Neural-network predictions for possibly hypothetical materials (not first-principles results)

At the ML-r2SCAN with HSE06 band edges level, TaAl3/InP(001) (remark: this method failed a lab check) shows an electron barrier of 0.22 eV.